Estimates, from a fitted model

For each compound: ML-estimated static dielectric constant ε_s; ML-estimated formation enthalpy [eV per atom]
CaCu0.92Al0.16Si0.576Ge1.344O6, 9.4, -2.4
GdMn$_2$Se$_5$, 17.4, -1.1
Ba$_3$Ta$_2$NbFe$_3$O$_{15}$, 25.1, -2.8
Eu$_2$Mg$_2$InH$_{11}$, 11.0, -0.37
Si$_2$Ni$_4$H$_2$O$_9$, 7.1, -1.9
Ba2Cu0.3Ni0.7Ge2O7 (P-421m), 9.1, -2.4
O$_{0.4}$Te$_{0.6}$, 30.8, -0.64
RbAlP$_2$O$_7$, 6.3, -2.8
Cs2Yb6Zr7O24, 25.2, -3.7
K$_2$GdCr$_2$O$_7$, 12.1, -2.5
Ba$_4$PrB$_3$S$_{10}$, 11.7, -1.7
Ba$_5$Yb$_8$Co$_4$O$_{21}$, 19.7, -3.0
DyTiNbO$_6$, 27.0, -3.4
Cu$_3$Bi(SeO$_3$)$_2$O$_2$N, 14.8, -0.8
Sr$_3$B$_{0.76}$S$_{0.3}$N$_{0.97}$O$_{0.05}$, 20.1, -0.9
Ca3WBr2O5 (Cmcm), 8.7, -2.8
Na$_3$YbTeF$_4$, 8.5, -3.0
RbNa$_2$Al$_6$ClO$_{10}$, 6.7, -3.1
Tb$_4$GeO$_8$, 13.9, -3.5
InCl$_3$, 6.4, -1.4
Ba$_2$Mg$_{0.91}$Zn$_{0.09}$WO$_6$ (Fm$\bar{3}$m), 18.6, -3.0
Ge$_{0.84}$Sn$_{0.16}$S, 26.2, -0.37
NiSnF$_4$, 12.1, -2.3
Li2MnO2.92Cl0.08, 12.1, -2.2